# Surrogate-model predictions (not simulated directly)

Calculations on monolayer SnS2 on HfN(100) with ML-r2SCAN+rVV10 yield a work of adhesion W_adh for rigid separation of 3.77 J m-2.
Calculations on monolayer MoTe2 on Ag(100) with ML-r2SCAN+rVV10 yield a work of adhesion W_adh for rigid separation of 0.79 J m-2.
Calculations on monolayer PdS2 on Cu3Au(111) with ML-r2SCAN+rVV10 yield a work of adhesion W_adh for rigid separation of 1.02 J m-2.
With ML-r2SCAN+rVV10, we obtain for IrO2 (110)/single-layer PtTe2 a work of adhesion W_adh for rigid separation of 1.19 J m-2.
Calculations on Tl (0001)/single-layer Bi2Se3 with ML-r2SCAN+rVV10 yield a work of adhesion W_adh for rigid separation of 0.52 J m-2.
Calculations on monolayer HfSe2 on In(001) with ML-r2SCAN+rVV10 yield a work of adhesion W_adh for rigid separation of 0.43 J m-2.
Calculations on monolayer PdS2 on Ag(100) with ML-r2SCAN+rVV10 yield a work of adhesion W_adh for rigid separation of 0.80 J m-2.
With ML-r2SCAN+rVV10, we obtain for RhTe2/single-layer MoSe2 a work of adhesion W_adh for rigid separation of 0.33 J m-2.
Calculations on TiSe2/single-layer arsenene with ML-r2SCAN+rVV10 yield a work of adhesion W_adh for rigid separation of 0.27 J m-2.
With ML-r2SCAN+rVV10, we obtain for Zr (10-10)/single-layer MoS2 a work of adhesion W_adh for rigid separation of 3.11 J m-2.
With ML-r2SCAN+rVV10, we obtain for MoSi2 (110)/single-layer SnSe2 a work of adhesion W_adh for rigid separation of 2.28 J m-2.
Calculations on TaC (100)/single-layer WSi2N4 with ML-r2SCAN+rVV10 yield a work of adhesion W_adh for rigid separation of 0.44 J m-2.
Calculations on Ru (0001)/single-layer Bi2Te3 with ML-r2SCAN+rVV10 yield a work of adhesion W_adh for rigid separation of 1.90 J m-2.
With ML-r2SCAN+rVV10, we obtain for monolayer SnS on Ir(111) a work of adhesion W_adh for rigid separation of 1.86 J m-2.
Calculations on monolayer ZrS2 on PdTe2 with ML-r2SCAN+rVV10 yield a work of adhesion W_adh for rigid separation of 0.26 J m-2.
Calculations on VN (100)/single-layer SnS with ML-r2SCAN+rVV10 yield a work of adhesion W_adh for rigid separation of 0.66 J m-2.
With ML-r2SCAN+rVV10, we obtain for 1T-TaS2/single-layer MoSi2N4 a work of adhesion W_adh for rigid separation of 0.31 J m-2.
Calculations on Tl (10-10)/single-layer PdS2 with ML-r2SCAN+rVV10 yield a work of adhesion W_adh for rigid separation of 0.47 J m-2.
Calculations on monolayer MoSSe (S side down) on Ti(10-11) with ML-r2SCAN+rVV10 yield a work of adhesion W_adh for rigid separation of 4.20 J m-2.
Calculations on Ti3C2Cl2/single-layer HfS2 with ML-r2SCAN+rVV10 yield a work of adhesion W_adh for rigid separation of 0.24 J m-2.
Calculations on AuAl2 (111)/single-layer SnS2 with ML-r2SCAN+rVV10 yield a work of adhesion W_adh for rigid separation of 3.06 J m-2.
Calculations on Mg (10-10)/single-layer SnS with ML-r2SCAN+rVV10 yield a work of adhesion W_adh for rigid separation of 0.66 J m-2.
Calculations on NbN (100)/single-layer InSe with ML-r2SCAN+rVV10 yield a work of adhesion W_adh for rigid separation of 1.52 J m-2.
With ML-r2SCAN+rVV10, we obtain for monolayer HfSe2 on HfSiS a work of adhesion W_adh for rigid separation of 0.27 J m-2.